Machine-learning estimates, not calculations

* monoclinic NdNbO4 (010) grown on tetragonal Ba2ZnN2 (101): ML-r2SCAN+rVV10 ideal work of separation (W_sep) 0.6 J m-2
* tetragonal WB (001) grown on cubic SrTiO3 (100): ML-r2SCAN+rVV10 (remark: this method failed a lab check: work of separation) ideal work of separation (W_sep) 1.5 J m-2
* Ce (001)/Hf-terminated SrHfO3 (101) (orthorhombic perovskite structure): ML-r2SCAN+rVV10 (remark: this method failed a lab check: a work of adhesion's change between two substrates) separation work 1.8 J m-2
* cubic LaAlO3 (100) grown on orthorhombic Bi2GeO5 (100): ML-r2SCAN+rVV10 ideal work of separation (W_sep) 2.2 J m-2
* Fm-3m Mg2Ge(110) on R-3 ScCl3(0001): ML-r2SCAN+rVV10 ideal work of separation (W_sep) 0.2 J m-2
* trigonal MgO2H2 (0001) grown on monoclinic Ga4GeO8 (20-1): ML-r2SCAN+rVV10 ideal work of separation (W_sep) 0.5 J m-2
* orthorhombic IrSi (101) grown on tetragonal BaHBr (001): ML-r2SCAN+rVV10 (remark: this method failed a lab check: work of separation) ideal work of separation (W_sep) 0.4 J m-2
* tetragonal Ag2BaGeS4 (100) grown on hexagonal SrIn2P2 (0001): ML-r2SCAN+rVV10 ideal work of separation (W_sep) 1.3 J m-2
* tetragonal LaOF (101) grown on hexagonal PbI2 (0001): ML-r2SCAN+rVV10 ideal work of separation (W_sep) 0.2 J m-2
* cubic V (110) grown on cubic Nb3Au (110): ML-r2SCAN+rVV10 ideal work of separation (W_sep) 4.6 J m-2
* Fm-3m Al(110) on P213 PdGa(110): ML-r2SCAN+rVV10 ideal work of separation (W_sep) 3.2 J m-2
* Os (0001)/BaO (001) (rock salt structure): ML-r2SCAN+rVV10 (remark: this method failed a lab check: a work of adhesion's change between two substrates) separation work 0.9 J m-2
* orthorhombic YSi (010) grown on tetragonal WSi2 (101): ML-r2SCAN+rVV10 ideal work of separation (W_sep) 2.8 J m-2
* cubic YH2 (110) grown on cubic Ag (110): ML-r2SCAN+rVV10 ideal work of separation (W_sep) 1.6 J m-2
* cubic PbTe (110) grown on TiO2 (110) [P42/mnm]: ML-r2SCAN+rVV10 ideal work of separation (W_sep) 0.6 J m-2
* tetragonal Pd4Se (100) grown on cubic Pt (110): ML-r2SCAN+rVV10 ideal work of separation (W_sep) 3.8 J m-2
* tetragonal TaO2 (100) grown on cubic Ta3Al2C (110): ML-r2SCAN+rVV10 ideal work of separation (W_sep) 2.1 J m-2
* Pnma Pt3Ge2(101) on Pnma CuSbS2(100): ML-r2SCAN+rVV10 (remark: this method failed a lab check: work of separation) ideal work of separation (W_sep) 1.2 J m-2
* cubic Ge (110) grown on orthorhombic CaZrO3 (100): ML-r2SCAN+rVV10 ideal work of separation (W_sep) 1.4 J m-2
* cubic Pd (110) grown on rhombohedral Pt2Te3 (0001): ML-r2SCAN+rVV10 ideal work of separation (W_sep) 2 J m-2
* cubic TbAs (100) grown on tetragonal ZnIn2Te4 (100): ML-r2SCAN+rVV10 (remark: this method failed a lab check: work of separation) ideal work of separation (W_sep) 0.3 J m-2
* monoclinic Ta2Se3 (10-1) grown on cubic PdGa (110): ML-r2SCAN+rVV10 ideal work of separation (W_sep) 1 J m-2
* F-43m ScNiBi(100) on I4/mmm Cs2HgO2(001): ML-r2SCAN+rVV10 ideal work of separation (W_sep) 0.8 J m-2
* rhombohedral B13C2 (01-12) grown on trigonal Pr2O2S (01-11): ML-r2SCAN+rVV10 (remark: this method failed a lab check: work of separation) ideal work of separation (W_sep) 1.7 J m-2